Estimates, from a fitted model

ML-estimated shear modulus [GPa]:
Zn<sub>2</sub>Ga<sub>3</sub>Ge<sub>2</sub>P<sub>7</sub>, 53
CsZnCl<sub>3</sub>, 6.9
fluorine (No. 64), 3.34
GeAu2, 21.7
Cu2MnSe, 25.7
Y<sub>2</sub>SrAl<sub>2</sub>O<sub>7</sub>, 109
C<sub>0.9</sub>B<sub>0.1</sub>, 314
Dy<sub>2</sub>Zr<sub>2</sub>Te<sub>7</sub>, 23.5
Co<sub>3</sub>Ge<sub>4</sub>, 70
Ni<sub>3</sub>Pb, 53
strontium nitride, 27.1
ZrB<sub>2</sub>Mo, 186
Nd<sub>2</sub>PbSc<sub>2</sub>O<sub>7</sub> (No. 139), 72
Cr0.95Fe0.05, 115
Zr<sub>0.1</sub>Ti<sub>0.9</sub>, 43.6
LaCl<sub>2.97</sub>Br<sub>0.03</sub>, 16.0